Rough figures, taken from calculations and perturbed at random

diamond (carbon), vacancy–nitrogen complex (V<sub>C</sub>–N<sub>C</sub>) / approximate HSE / donor level (0/1+) above E<sub>v</sub>: 0.52 eV
SiC (silicon carbide) (F-43m, cubic), migration of the silver interstitial, 3C, 1+ charge state / approximate HSE / migration barrier in all three dimensions: 0.97 eV
AlN (aluminum nitride), yttrium–boron complex (Y<sub>Al</sub>–B<sub>Al</sub>) / approximate HSE / association energy for B<sub>Al</sub><sup>×</sup> + Y<sub>Al</sub><sup>×</sup> → (B<sub>Al</sub>-Y<sub>Al</sub>)<sup>×</sup> (energy released on pairing): 0.42 eV
HfO2 (Pca21), Si on Hf's site next to Y on Hf's site / approximate HSE / acceptor level (1-/0) above E<sub>v</sub>: 1.09 eV
sapphire (alumina), oxygen–chlorine complex (O<sub>i</sub>–Cl<sub>O</sub>) / approximate HSE / transition level (1-/1+) above E<sub>v</sub>: 3.27 eV
bixbyite In2O3 (Ia-3), Zr on In's site next to a vacancy of O / approximate HSE / association energy for neutral pair from neutral constituents (energy released on pairing): -0.71 eV
rhombohedral lanthanum aluminate (R-3c, rhombohedral), vacancy–nitrogen complex (V<sub>La</sub>–N<sub>O</sub>) / approximate HSE / double donor level (1+/2+) above E<sub>v</sub>: 1.72 eV
C-type yttrium oxide, oxygen–germanium complex (O<sub>i</sub>–Ge<sub>Y</sub>) / approximate HSE / association energy for Ge<sub>Y</sub><sup>•</sup> + O<sub>i</sub><sup>×</sup> → (Ge<sub>Y</sub>-O<sub>i</sub>)<sup>•</sup> (energy released on pairing): 0.58 eV
α-quartz silica (P3<sub>2</sub>21, trigonal), phosphorus–gallium complex (P<sub>Si</sub>–Ga<sub>Si</sub>) / approximate HSE / association energy for Ga<sub>Si</sub><sup>×</sup> + P<sub>Si</sub><sup>•</sup> → (Ga<sub>Si</sub>-P<sub>Si</sub>)<sup>•</sup> (energy released on pairing): 0.54 eV
HfZrO<sub>4</sub> (HZO) (Pc, monoclinic), tungsten–gallium complex (W<sub>Hf</sub>–Ga<sub>Hf</sub>), compositionally ordered alloy / approximate HSE (remark: a level of Ga_Hf–W_Hf may be missing) / double donor level (1+/2+) below E<sub>c</sub>: 5.26 eV
Si (silicon), platinum–nitrogen complex (Pt<sub>Si</sub>–N<sub>Si</sub>) / approximate HSE (remark: N_Si–Pt_Si(-1) has rearranged away from the named sites) / association energy for N<sub>Si</sub><sup>×</sup> + Pt<sub>Si</sub>′ → (N<sub>Si</sub>-Pt<sub>Si</sub>)′ (energy released on pairing): 1.87 eV
zinc-blende GaSb (F-43m), Ga on Sb's site / approximate HSE (remark: Ga_Sb(-1) may not be converged) / double acceptor level (2-/1-) above E<sub>v</sub>: -0.15 eV